# Surrogate-model predictions for materials that may not exist (not simulated directly)

Compound	Symmetry	Theory	Lowest volume plasmon energy Ep [eV]
HfGa5Al	P4/mmm, no. 123	ML-r2SCAN	14.8
CePtSn	P-62m, no. 189	ML-r2SCAN	13.7
ZrTi3Al2	P-3m1, no. 164	ML-r2SCAN	16.5
Co3InSi4	R3	ML-r2SCAN	19.9